Throughout this document, values are a machine-learned model's estimates of what the named functional would produce, not calculations or measurements. Some random noise has been added.

Method: ML-predicted r2SCAN; property: best-site segregation energy (interface minus semiconductor interior); structure: the Sn_Si substitutional defect at the buried interface of Sb-covered Si(001) (remark: an idealized interface); value: about -0.32 eV.
Note that the ML-predicted r2SCAN work of separation after relaxation for the Bi(0001)/LaScO3(010) (orthorhombic perovskite structure) interface with O at a coverage of 2.43 ML (remark: not checked against measurements) is about 1.24 J/m².
For P on a host lattice site where Er meets Si(110) (remark: an idealized interface), the dopant segregation energy at the ML-predicted r2SCAN level of theory is -1.2 eV.
Q: What is the ML-predicted HSE06 binding energy (neutral pair relative to its separate neutral parts, positive if bound) for SiC (P63mc) containing the Si monovacancy and the Ru_i defect as nearest neighbours? A: about 9.1 eV.
What does ML-predicted HSE06 give for the defect-defect binding energy of the Nb_Si substitutional defect adjacent to interstitial Ag in Si (remark: all defects neutral)? 2.45 eV.
For the binding energy for the 1NN complex of the Se-on-O substitution with substitutional Bi on the Sr site in tetragonal SrTiO3 (remark: all defects neutral), the ML-predicted HSE06 value is about 0.4 eV.
Based on ML-predicted HSE06, the defect-defect binding energy for the Li-on-Ge substitution with the Cr interstitial as its nearest neighbour in Ge (Fd-3m) (remark: all defects neutral) is estimated at about 1.97 eV.
Question: For an interface between ErSb and Si(110) containing an interstitial N atom (remark: an idealized interface), what is the segregation energy (energy change on moving the dopant from inside the semiconductor to its most stable interface site) in ML-predicted r2SCAN? Answer: about -2.35 eV.
